Machine-learning estimates, not calculations

Q: What does estimated DFT-HSE06 give for a P-for-Te substitution paired with a Se-for-Te substitution (P_{Te}–Se_{Te}) in zincblende CdTe (F-43m)?
A: The binding energy of the complex (positive = bound) for neutral defects is 0.07 eV.

Q: What does ML-DFT-HSE06 give for Hf on Al's site next to interstitial Ni in wurtzite AlN (P63mc)?
A: The binding energy of the complex (positive = bound) for Hf_{Al}¹⁺ + Ni_{i}¹⁺ ⇌ (Hf_{Al}-Ni_{i})²⁺ is -0.45 eV.

Task: estimate the ML-estimated DFT-HSE06 result for Cl on C's site next to interstitial C in C (Fd-3m).
Answer: binding energy of the complex (positive = bound) for Cl_{C}⁰ + C_{i}⁰ ⇌ (Cl_{C}-C_{i})⁰ 6.18 eV

Task: estimate the surrogate DFT-HSE06 result for Nb on B's site next to O on As's site in cubic BAs (F-43m).
Answer: binding energy of the complex (positive = bound) for Nb_{B}⁰ + O_{As}⁰ ⇌ (Nb_{B}-O_{As})⁰ 1.99 eV

Task: estimate the estimated DFT-HSE06 result for an O-for-C substitution paired with a Fe interstitial (O_{C}–Fe_{i}) in 4H-SiC.
Answer: binding energy of the complex (positive = bound) for neutral defects 1.35 eV

Task: estimate the estimated DFT-HSE06 result for a K-for-W substitution paired with a Re-for-W substitution (K_{W}–Re_{W}) in 2H-WSe2.
Answer: binding energy of the complex (positive = bound) for neutral defects 1.5 eV

Q: What does ML-predicted DFT-HSE06 give for a B-for-Ti substitution paired with a Cl interstitial (B_{Ti}–Cl_{i}) in rutile TiO2?
A: The binding energy of the complex (positive = bound) for B_{Ti}¹⁻ + Cl_{i}⁰ ⇌ (B_{Ti}-Cl_{i})¹⁻ is 0.77 eV.

Q: What does estimated DFT-HSE06 give for a Sb-for-Zn substitution paired with a Ni interstitial (Sb_{Zn}–Ni_{i}) in sphalerite ZnSe?
A: The binding energy of the complex (positive = bound) for Sb_{Zn}¹⁺ + Ni_{i}¹⁺ ⇌ (Sb_{Zn}-Ni_{i})²⁺ is -0.28 eV.

Task: estimate the estimated DFT-HSE06 result for In on Ge's site next to interstitial Ge in diamond-cubic Ge (Fd-3m).
Answer: binding energy of the complex (positive = bound) for neutral defects 1.13 eV

Task: estimate the ML-predicted DFT-HSE06 result for a C-for-S substitution paired with a Se-for-S substitution (C_{S}–Se_{S}) in tungstenite (WS2) (P63/mmc).
Answer: binding energy of the complex (positive = bound) for C_{S}¹⁻ + Se_{S}⁰ ⇌ (C_{S}-Se_{S})¹⁻ 0.03 eV

Task: estimate the ML-DFT-HSE06 result for Mn on Ga's site next to Se on N's site in wurtzite GaN (P63mc).
Answer: binding energy of the complex (positive = bound) for neutral defects 2.47 eV

Q: What does estimated DFT-HSE06 give for a C interstitial paired with a C interstitial (C_{i}–C_{i}) in zincblende InP (F-43m)?
A: The binding energy of the complex (positive = bound) for C_{i}¹⁺ + C_{i}¹⁺ ⇌ (C_{i}-C_{i})²⁺ is 2.02 eV.

Q: What does surrogate DFT-HSE06 give for interstitial H next to interstitial Na in monoclinic HfO2 (P21/c)?
A: The binding energy of the complex (positive = bound) for n-type limit, EF = Ec is 0.19 eV.

Q: What does ML-estimated DFT-HSE06 give for Al on Ga's site next to a vacancy of As in zinc-blende GaAs (F-43m)?
A: The binding energy of the complex (positive = bound) for Al_{Ga}⁰ + Va_{As}¹⁻ ⇌ (Al_{Ga}-Va_{As})¹⁻ is 0.11 eV.

Task: estimate the estimated DFT-HSE06 result for a Fe-for-Si substitution paired with a vacant O site (Fe_{Si}–Va_{O}) in α-quartz SiO2 (P3221).
Answer: binding energy of the complex (positive = bound) for n-type limit, EF = Ec 0.69 eV

Task: estimate the estimated DFT-HSE06 result for a Cu interstitial paired with a H interstitial (Cu_{i}–H_{i}) in HfZrO4 (Pc) (ordered alloy structure).
Answer: binding energy of the complex (positive = bound) for Cu_{i}¹⁺ + H_{i}¹⁻ ⇌ (Cu_{i}-H_{i})⁰ 0.54 eV